Task: estimate the ML-HSE06 with spin–orbit coupling result for In0.3125Al0.6875N/In0.1875Al0.125Ga0.6875N on ZnO(0001) (remark: this method failed a lab check).
Answer: valence band offset ΔE_v (positive if lower in the second layer) -0.15 eV

Task: estimate the ML-HSE06 with spin–orbit coupling result for In₀.₆₂₅Ga₀.₃₇₅As/In₀.₂₅Al₀.₂₅Ga₀.₅P, coherently strained to (110)-oriented GaAs (remark: this method failed a lab check).
Answer: valence band offset ΔE_v (positive if lower in the second layer) 0.82 eV

Task: estimate the ML-HSE06 with spin–orbit coupling result for GaSb/In₀.₂₅Al₀.₇₅As, coherently strained to (001)-oriented GaAs (remark: this method failed a lab check).
Answer: valence band offset ΔE_v (positive if lower in the second layer) 1.49 eV

Q: What does ML-HSE06 with spin–orbit coupling give for Al₀.₈₁₂₅Ga₀.₁₈₇₅N/In₀.₁₂₅Al₀.₈₇₅N, coherently strained to (10−10)-oriented GaN (remark: this method failed a lab check)?
A: The valence band offset ΔE_v (positive if lower in the second layer) is -0.04 eV.

Q: What does ML-HSE06 with spin–orbit coupling give for In₀.₈₁₂₅Ga₀.₁₈₇₅As/Zn₀.₄₃₇₅Cd₀.₅₆₂₅S₀.₆₈₇₅Te₀.₃₁₂₅, coherently strained to (001)-oriented InP (remark: this method failed a lab check)?
A: The valence band offset ΔE_v (positive if lower in the second layer) is 0.60 eV.

Task: estimate the ML-HSE06 with spin–orbit coupling result for ZnSe/ZnS₀.₆₈₇₅Se₀.₀₆₂₅Te₀.₂₅, coherently strained to (001)-oriented In₀.₀₆₂₅Al₀.₉₃₇₅As (remark: this method failed a lab check).
Answer: valence band offset ΔE_v (positive if lower in the second layer) -0.25 eV

Q: What does ML-HSE06 with spin–orbit coupling give for In₀.₃₁₂₅Ga₀.₆₈₇₅As₀.₂₅Sb₀.₇₅/Zn₀.₂₅Cd₀.₁₂₅Mg₀.₆₂₅Se, coherently strained to (001)-oriented InP (remark: this method failed a lab check)?
A: The valence band offset ΔE_v (positive if lower in the second layer) is 2.18 eV.

Q: What does ML-HSE06 with spin–orbit coupling give for ZnTe/Hg₀.₀₆₂₅Cd₀.₉₃₇₅Se, coherently strained to (001)-oriented GaAs₀.₈₇₅Sb₀.₁₂₅ (remark: this method failed a lab check)?
A: The valence band offset ΔE_v (positive if lower in the second layer) is 0.90 eV.